Within ML-PBEsol with spin–orbit coupling, Sc3PtGa2 in P-3m1 is found to have a bulk resistivity at room temperature of 60 μΩ-cm.

Within ML-r²SCAN, Sc<sub>2</sub>PtCu in Pmma, no. 51 is found to have a bulk resistivity at room temperature of 20 μΩ-cm.

Ca<sub>6</sub>Al<sub>5</sub>Si<sub>6</sub>B<sub>2</sub> in P6<sub>3</sub>/mmc, no. 194 was studied in ML-GGA-PBEsol, where its bulk resistivity at room temperature equals 69 μΩ-cm.

Al<sub>16</sub>Ge<sub>24</sub>Ir<sub>21</sub>Rh<sub>7</sub> in Im-3m, no. 229 was studied in ML-r²SCAN, where its bulk resistivity at room temperature equals 44 μΩ-cm.

V<sub>7</sub>Cr<sub>2</sub>GeSe<sub>5</sub> in P4/mmm, no. 123 was studied in ML-r²SCAN, where its bulk resistivity at room temperature equals 81 μΩ-cm.

Within ML-r²SCAN, Pd3Pb2Te in Cmcm is found to have a bulk resistivity at room temperature of 32 μΩ-cm.

Within ML-r²SCAN, RhCo<sub>2</sub>Ge<sub>2</sub> in P-3m1, no. 164 is found to have a bulk resistivity at room temperature of 12 μΩ-cm.

La<sub>4</sub>Co<sub>5</sub>Ni<sub>4</sub>Au in R-3m, no. 166 was studied in ML-GGA-PBEsol, where its bulk resistivity at room temperature equals 103 μΩ-cm.

ScSe (scandium monoselenide) in P-31m, no. 162 was studied in ML-r²SCAN, where its bulk resistivity at room temperature equals 70 μΩ-cm.

HfMo<sub>7</sub> in P4/mmm, no. 123 was studied in ML-GGA-PBEsol, where its bulk resistivity at room temperature equals 7 μΩ-cm.

Within ML-r²SCAN, OAgSb in P4/mmm, no. 123 is found to have a bulk resistivity at room temperature of 26 μΩ-cm.

Mg<sub>13</sub>In<sub>2</sub>Sn<sub>5</sub>Rh in Pmma, no. 51 was studied in ML-r²SCAN, where its bulk resistivity at room temperature equals 33 μΩ-cm.

La<sub>3</sub>Zn<sub>2</sub>Si<sub>2</sub> in C2/m, no. 12 was studied in ML-r²SCAN, where its bulk resistivity at room temperature equals 121 μΩ-cm.

Mg7ZnSi8 in Pnma was studied in ML-r²SCAN, where its bulk resistivity at room temperature equals 42 μΩ-cm.

Ba<sub>3</sub>Ca<sub>21</sub>CeTaN<sub>14</sub> in R-3m, no. 166 was studied in ML-GGA-PBEsol, where its bulk resistivity at room temperature equals 35 μΩ-cm.

Within ML-r²SCAN, Mo<sub>2</sub>NiSi<sub>2</sub> in Immm, no. 71 is found to have a bulk resistivity at room temperature of 38 μΩ-cm.

BiPd<sub>5</sub>Sn<sub>3</sub> in Cmcm, no. 63 was studied in ML-r²SCAN, where its bulk resistivity at room temperature equals 32 μΩ-cm.

Cs10Ba3Te9Rh5 in C2/m was studied in ML-r²SCAN, where its bulk resistivity at room temperature equals 176 μΩ-cm.

Within ML-PBEsol with spin–orbit coupling, BiBaSe in P2<sub>1</sub>3, no. 198 is found to have a bulk resistivity at room temperature of 125 μΩ-cm.

Ni3N in Imma was studied in ML-r²SCAN, where its bulk resistivity at room temperature equals 32 μΩ-cm.

Pd<sub>2</sub>AgSn in F-43m, no. 216 was studied in ML-r²SCAN, where its bulk resistivity at room temperature equals 8 μΩ-cm.

Within ML-r²SCAN, PtGaSi2 in I4/mmm is found to have a bulk resistivity at room temperature of 28 μΩ-cm.

Within ML-r²SCAN, Hf<sub>6</sub>MoAl in I4/mmm, no. 139 is found to have a bulk resistivity at room temperature of 72 μΩ-cm.

Within ML-r²SCAN, Ti<sub>3</sub>NbIn<sub>2</sub>N<sub>2</sub> in P3m1, no. 156 is found to have a bulk resistivity at room temperature of 38 μΩ-cm.